crystal  method  remark  result
amorphous Al0.8Si0.2O1.6/Si interface  ML-r2SCAN with hybrid band edges  a learned potential made the glass; this method failed a lab check  conduction band offset (Al0.8Si0.2O1.6 relative to Si) 1.7 eV
amorphous Sc0.9Ge0.1O1.55 on GaN  ML-r2SCAN with hybrid band edges  a learned potential made the glass; this method failed a lab check  conduction band offset (Sc0.9Ge0.1O1.55 relative to GaN) 1.8 eV
amorphous Si0.9Al0.1Po1.95/1L MoS2 interface  ML-r2SCAN with hybrid band edges  a learned potential made the glass; this method failed a lab check  conduction band offset (Si0.9Al0.1Po1.95 relative to MoS2) 1.1 eV
amorphous Be0.7Ti0.3O1.3/GaN interface  ML-r2SCAN with hybrid band edges  a learned potential made the glass; this method failed a lab check  conduction band offset (Be0.7Ti0.3O1.3 relative to GaN) 1.3 eV
amorphous Si0.9Ho0.1O1.95/Si interface  ML-r2SCAN with hybrid band edges  a learned potential made the glass; this method failed a lab check; 4f levels left out  conduction band offset (Si0.9Ho0.1O1.95 relative to Si) 2.8 eV
amorphous GaTaO4/Ge interface  ML-r2SCAN with hybrid band edges  a learned potential made the glass; this method failed a lab check  conduction band offset (GaTaO4 relative to Ge) 1.8 eV
amorphous La0.8Hf0.2O1.37N0.15/1L MoS2 interface  ML-r2SCAN with hybrid band edges  a learned potential made the glass; this method failed a lab check  conduction band offset (La0.8Hf0.2O1.37N0.15 relative to MoS2) 3.2 eV
amorphous ZrO0.8N0.8/4H-SiC interface  ML-r2SCAN with hybrid band edges  a learned potential made the glass; this method failed a lab check  conduction band offset (Zr1O0.8N0.8 relative to 4H-SiC) -0.6 eV